Estimates for ideal, clean interfaces

a rhombohedral Ti5Al2C3(0001)/hexagonal WS2(0001) stack was studied in ML-r2SCAN+rVV10 (remark: this method failed a lab check: work of separation), where its work of separation equals 2.43 J m⁻².

a cubic ZnGa2O4(110)/pyrite-type PtAs2(110) stack was studied in ML-r2SCAN+rVV10, where its work of separation equals 1.44 J m⁻².

a cubic VN(100)/β-Mg2V2O7(001) stack was studied in ML-r2SCAN+rVV10 (remark: this method failed a lab check: work of separation), where its work of separation equals 1.25 J m⁻².

P63/mmc TiSe(10-10) on Fm-3m CdO(100) was studied in ML-r2SCAN+rVV10 (remark: this method failed a lab check: work of separation), where its work of separation equals 0.49 J m⁻².